These calculated values have been blurred a little, so none is exact

Calculations on As on the Ga site next to N on the As site (AsGa–NAs) in zinc blende gallium(III) arsenide (F-43m) with approximate HSE06 (remark: at or just beyond a band edge in HSE06) yield an ε(+1/0) − Ev of -0.35 eV.
With approximate HSE06, we obtain for C on O's site next to Ca on Al's site in α-Al2O3 (R-3c) (remark: C_O–Ca_Al(-3) has rearranged away from the named sites) an ε(-2/-3) − Ev of 4.76 eV.
Calculations on O on C's site next to Ti on Si's site in 4H-SiC (P63mc) with approximate HSE06 yield an ε(0/-1) − Ev of 2.39 eV.
With approximate HSE06, we obtain for Sc on Hf's site next to Si on Hf's site in HfZrO4 (Pc) (an ordered alloy) (remark: the host may rearrange around Sc_Hf–Si_Hf(+1)) an ε(+1/0) − Ev of 0.61 eV.
Calculations on Y on the Hf site next to F in an interstitial position (Y(Hf)–F(i)) in monoclinic hafnium dioxide with approximate HSE06 (remark: the host may rearrange around Y_Hf–F_i(-1); Y_Hf–F_i can rearrange into a lower defect) yield an ε(-1/-2) − Ev of 1.53 eV.
Calculations on Sb on Si's site next to interstitial N in diamond cubic Si (Fd-3m) with approximate HSE06 yield an ε(+1/0) − Ev of 0.68 eV.